Within ML-r2SCAN+rVV10, the MgBeS$_2$(110) surface [I$\bar{4}$2d, #122] is found to have a surface energy of 0.77 J/m².
the VRh$_3$/InAlAs$_2$ (110) interface was studied in ML-r2SCAN with HSE06 band edges (remark: this method failed a lab check), where its electron barrier equals 0.57 eV.